Formula & Space group & System & Theory & Remark & Result \\
\hline
monoclinic NpTaO$_5$ & C2/c, no. 15 & - & ML-r2SCAN & - & hole mass 9 m_e \\
Ta3Mo & Pm-3n & (221) surface & ML-r2SCAN & - & work function 3.9 eV \\
Sr2GaSbP & P21/m & - & ML-r²SCAN+rVV10 & - & plasma frequency 2.4 eV \\
monoclinic Y$_{12}$Sc$_{15}$Ga$_5$O$_{48}$ & Pm, no. 6 & N$_{\mathrm{O}}$, at the chemical potential limit most favorable to the defect & ML-r²SCAN with HSE06 band edges & further charges may be stable & formation energy with Fermi level in mid gap 2.0 eV \\
rhombohedral Ca$_3$IrO$_6$ (0001) surface & R$\bar{3}$, no. 148 & from the bulk band edges & ML-HSE06 & - & ionization potential 5.2 eV \\
Al(001) deposited on BeO(11$\bar{2}$0) & - & - & ML-r²SCAN+rVV10 with HSE06 band edges & - & electron barrier 4.5 eV \\
cubic Fr$_2$RbScCl$_6$ (210) surface & Fm$\bar{3}$m, no. 225 & - & ML-r2SCAN & - & surface energy 0.2 J/m² \\
cubic scandia & Ia$\bar{3}$, no. 206 & Mg$_{\mathrm{Sc}}$ & ML-r²SCAN with HSE06 band edges & further charges may be stable & transition level above valence band (0/-1) 1.0 eV \\